Estimates from a network trained on simulations for possibly hypothetical materials (not calculations):

Crystal  Space group  System  Theory  Remark  Result
Zr₂Ni₂InSb  Pm, No. 6  -  ML-r2SCAN  -  inverse volume compressibility 130 GPa
Cs₄Sr₂Ga₆Au₃  C2/m, No. 12  -  ML-r2SCAN  -  ε2 at 633 nm 12
Cr₂SnBiO₈  Cmmm, No. 65  -  ML-r2SCAN+U  -  interband ε2 at 5 eV 4.8
Rb₂Sb₄Te₇  P2₁/c, No. 14  -  ML-r2SCAN+rVV10  -  minimum lattice thermal conductivity κ_min 0.26 W/m-K
RhFeSn3  R3m  -  ML-r2SCAN  -  E-modulus 95 GPa
Cu₆AgSn₃Au₂  P2/m, No. 10  -  ML-r2SCAN  -  interband ε2 at 1 eV 43
Sc₃Bi₂O  C2/m, No. 12  -  ML-r2SCAN+rVV10  -  Debye temperature θD 259 K
Pt₆ZnGa₄Al  P4mm, No. 99  -  ML-r2SCAN  -  V/N 15 Å3/atom
MgPb₂S₃  C2/m, No. 12  -  ML-HSE06  -  Δn 0.13
Ba₂YInS₅  Cmc2₁, No. 36  -  ML-r2SCAN  -  vibrational free energy at 100 K 26 meV atom⁻¹
zincalstibite (Zn₂AlSb(OH)₁₂)  -  -  ML-HSE06  -  estimated direct band gap 4.9 eV
Ca2CuZr3  Cm  -  ML-r2SCAN  probably metallic, and in good metals electrons carry most of the heat  minimum lattice thermal conductivity κ_min 0.59 W/m-K
Mg₃NiSn₄P₈  C2, No. 5  -  ML-r2SCAN  -  energy of cohesion 3.4 eV/atom
Lu₅Co₆Ni₅  P6₃/mmc, No. 194  -  ML-r2SCAN  -  reflectivity at 633 nm 61 %
Hf₄Mn₄Al₂In₂CoTe₃  P6₃/mcm, No. 193  -  ML-r2SCAN  -  total solar absorptance of an opaque surface 49 %
Ni₂FeVO₆  R3, No. 146  300 K  ML-r2SCAN+U  -  coherence contribution to lattice thermal conductivity in percent 7
Li7ScSi8  P-1  -  ML-r2SCAN  -  min. plasma freq. 1.3 eV
ordered Y₂Te₀.₅S₂.₅  C2/m, No. 12  -  ML-HSE06  -  sub-gap reflectivity R 0.18
HfZr2Zn2  P4/mbm  -  ML-r2SCAN  -  lowest plasmon energy 16 eV
Co₂FeIn  F4̄3m, No. 216  -  ML-r2SCAN  -  energy change from FM to the most stable non-FM ordering 108 meV per magnetic atom
La₃Al₆SiSnRh₂  Pmmn, No. 59  -  ML-r2SCAN  -  inverse volume compressibility 88 GPa
a-SiGeMgOx (Si:Ge:Mg = 60:27:13)  -  -  ML-r2SCAN with HSE06's shift  a learned potential made the glass; this method failed a lab check  refractive index at 633 nm 1.54
Sr₃Ca₃Mn₅TiO₁₈  I4̄, No. 82  -  ML-r2SCAN+U shifted to the HSE06 gap  -  direct absorption onset at α = 10 μm⁻¹ 2.7 eV
Al3Sc(111) on KTaO3(110) (cubic perovskite structure)  -  -  ML-r2SCAN+rVV10  -  interfacial separation 1.4 angstrom